Estimates, from a fitted model

For each compound: ML-estimated volume per atom V₀ [Å³ per atom]; ML-estimated bulk modulus K [GPa]; ML-estimated thermal conductivity [W/(cm K)]; ML-estimated formation energy [eV/atom]; ML-estimated temperature of fusion [K]
Pr2WS6, 22 66 0.0139 -1.6 1600
NaFeAsHO5, 11.2 73 0.0356 -1.6 1000
AlFO (Pmmn, no. 59), 9.8 150 0.233 -3.7 1700
InS9SbSm4, 23 62 0.0067 -1.7 1500
NdB2BrO4, 13.8 75 0.0311 -2.9 1400
Tb3Fe0.1In0.75Ga0.85Se7, 25 59 0.0083 -1.6 1400
C12H17ClO3Rh (P1, no. 1), 9.9 11 0.0234 -0.20 400
SbGaZnTe, 28 54 0.072 -0.38 1200
Cs0.8Rb1.2MnO4, 19.9 24 0.0117 -1.7 950
Se2Ni2GaSb, 18.6 80 0.116 -0.44 1100
Pb1.83Mg1.04V0.96O6.39, 14.1 69 0.0151 -2.0 1200
RbV2PN11, 15.2 26 0.0302 -0.03 750
SrHgSe2, 28 40 0.0064 -1.2 1200
YbGe2Rh2, 17.2 140 0.220 -0.9 1700
ZnAlGe4N5O3, 12.8 130 0.085 -1.0 1700
P5Co3 (P6_122, no. 178), 12.9 170 0.157 -0.50 1500